Au6Pd4Ga7In3La9 in P6_3/mmc, no. 194 by ML-r²SCAN+rVV10 → states at the Fermi level 0.515 per eV per atom
TlCs in P6_3/mmc, no. 194 by ML-r2SCAN → states at the Fermi level 0.197 per eV per atom
AgPdMg4Al2 in Pm, no. 6 by ML-r2SCAN → states at the Fermi level 0.251 per eV per atom
SnWTi2 in P4/mmm, no. 123 by ML-r2SCAN → states at the Fermi level 0.557 per eV per atom
PtAlSi in F-43m by ML-r2SCAN → states at the Fermi level 0.304 per eV per atom
Ag5Mg5Ca2 in Pmmm, no. 47 by ML-r2SCAN → states at the Fermi level 0.437 per eV per atom
Pt6Ni3CuTh2 in P6/mmm, no. 191 by ML-r2SCAN → states at the Fermi level 0.610 per eV per atom
Fe2Al7Ti4Zr3 in P2_1/c, no. 14 by ML-r2SCAN → states at the Fermi level 0.599 per eV per atom